# Estimates from a network trained on simulations for known or invented materials (not first-principles results)

Hf3Co2Ga3 [Cmcm], (010)-oriented surface
functional: an ML model of the study of adsorption in HSE06 (starting from r2SCAN's structures)
E_ads(O) from HSE06: -2.02 eV

Cs3SrCu2F9 [P-3m1]
functional: ML-r2SCAN+U
estimated energy band gap: 1.21 eV

Bi3SeNi6 [P21/m]
functional: ML-LDA
bulk modulus B: 95 GPa

(Sc,Sr)O_x-inserted amorphous SiO2/HfO2 (inserted cations: 75% Sc, 25% Sr)
functional: ML-r²SCAN
remark: a learned potential made the glass; this method failed a lab check; the HfO2 is largely crystalline
ΔV_th: -0.453 V

SrSi2B2O8 [Pnma]
functional: ML-r²SCAN
electronic dielectric constant: 2.68

Na2LiNpS4 [I-4], (100) surface
functional: ML-r²SCAN
E_surf: 0.35 J/m²

MnPt4CuGa2 [P4/mmm]
functional: ML-r²SCAN
modulus of rigidity: 60 GPa

CaSc2O4 [Cmcm], (100) surface, from the bulk band edges
functional: ML-HSE06
valence band maximum below the vacuum level: 6.27 eV

Sc3NbN4 [I4/mmm], (111)-oriented surface
functional: ML-GGA-PBEsol
E_surf: 2.20 J/m²

La(SH)3 [Ama2]
functional: ML-r²SCAN
estimated energy band gap: 2.87 eV

V impurity in Al at T = 800 K
functional: ML-r²SCAN
free energy of solute segregation to grain boundaries: -0.22 eV

LiAuIn2 [Fm-3m], (331)-oriented surface
functional: ML-r²SCAN
E_surf: 0.42 J/m²

EuTiTaO6 [Cm], (10-1) surface
functional: ML-r²SCAN
E_surf: 0.96 J/m²

tetragonal Cu2HgGeS4 (110) with a trigonal Cs2PtC2 (10-10) overlayer
functional: ML-r2SCAN+rVV10
remark: this method failed a lab check
separation work: 0.50 J/m²

Pt2TaGe [Pnma], (100)-oriented surface
functional: ML-r²SCAN
vacuum work function: 4.74 eV

hexagonal Ru (0001) with a fcc Th (111) overlayer
functional: ML-r2SCAN+rVV10
remark: this method failed a lab check
separation work: 4.19 J/m²